B-terminated CuAl2-structured Mo2B(001)–Ag(001) interface / ML-r2SCAN+rVV10 (remark: this method failed a lab check) / work of interfacial separation per unit area 2.4 J/m²